Estimated by a model fitted to DFT

| Compound | Case | Functional | Migration barrier [eV] |
|---|---|---|---|
| 4H-SiC | carbon-vacancy-assisted migration of carbon-site sulfur, net charge 0 | surrogate r²SCAN | 4.21 |